{"formula": "glassy (B2O3)0.489(SiO2)0.473(Li2O)0.038", "xc": "ML-r2SCAN+rVV10", "remark": "a learned potential made the glass", "modulus of elasticity in tension [GPa]": 35.0}
{"formula": "glassy Si0.47Al0.29B0.24O1.394N0.227", "xc": "ML-r2SCAN+rVV10", "remark": "a learned potential made the glass", "modulus of elasticity in tension [GPa]": 85}
{"formula": "melt-quenched amorphous Co58Fe30Nb12", "xc": "ML-DFT (r2SCAN)", "remark": "a learned potential made the glass; the modulus is about 15% above a fully relaxed glass's", "modulus of elasticity in tension [GPa]": 158}
{"formula": "glassy (BaO)0.675(Nb2O5)0.325", "xc": "ML-r2SCAN+rVV10", "remark": "a learned potential made the glass", "modulus of elasticity in tension [GPa]": 46.3}
{"formula": "amorphous Ca49Zr47Hf4 oxide", "xc": "ML-r2SCAN+rVV10", "remark": "a learned potential made the glass", "modulus of elasticity in tension [GPa]": 101}
{"formula": "glassy Ge30Se46S24", "xc": "ML-r2SCAN+rVV10", "remark": "a learned potential made the glass", "modulus of elasticity in tension [GPa]": 14.0}
{"formula": "glassy (HfO2)0.508(BaO)0.362(Al2O3)0.13", "xc": "ML-r2SCAN+rVV10", "remark": "a learned potential made the glass", "modulus of elasticity in tension [GPa]": 82}
{"formula": "glassy Ti0.64Al0.36O0.891N0.619", "xc": "ML-r2SCAN+rVV10", "remark": "a learned potential made the glass", "modulus of elasticity in tension [GPa]": 164}
{"formula": "glassy Sr0.68Al0.32O0.464N0.464", "xc": "ML-r2SCAN+rVV10", "remark": "a learned potential made the glass", "modulus of elasticity in tension [GPa]": 67}
{"formula": "amorphous Hf80Nb15Zr5 oxynitride with 38% N", "xc": "ML-r2SCAN+rVV10", "remark": "a learned potential made the glass", "modulus of elasticity in tension [GPa]": 160}
{"formula": "melt-quenched amorphous Fe41Cu34Ta25", "xc": "ML-DFT (r2SCAN)", "remark": "a learned potential made the glass; the modulus is about 15% above a fully relaxed glass's", "modulus of elasticity in tension [GPa]": 129}
{"formula": "glassy (Al2O3)0.331(CaO)0.317(TiO2)0.245(In2O3)0.108", "xc": "ML-r2SCAN+rVV10", "remark": "a learned potential made the glass", "modulus of elasticity in tension [GPa]": 107}